BAlN2 in Pmc21 was studied in ML-r2SCAN, where its predicted least direct gap slope with log volume equals -2.89 eV.
Within ML-r2SCAN+rVV10, BaSnGe₂S₆ in P1̄ is found to have a predicted least direct gap slope with log volume of 2.13 eV.
CaSr₂CoF₈ in P2/m was studied in ML-r2SCAN+U, where its predicted least direct gap slope with log volume equals -0.22 eV.
Within ML-r2SCAN, SrCaSi₂S₇ in Fdd2 is found to have a predicted least direct gap slope with log volume of 0.50 eV.
Within ML-r2SCAN+U, Mg₄CoO₈ in P1̄ is found to have a predicted least direct gap slope with log volume of 0.84 eV.
Within ML-r2SCAN, La2BiAgS5 in Cmc21 is found to have a predicted least direct gap slope with log volume of 1.22 eV.
Within ML-r2SCAN, PbZnO₃ in R3c is found to have a predicted least direct gap slope with log volume of -2.01 eV.
Within ML-r2SCAN+U, Sr₂MnPtO₆ in R3̄ is found to have a predicted least direct gap slope with log volume of -3.28 eV.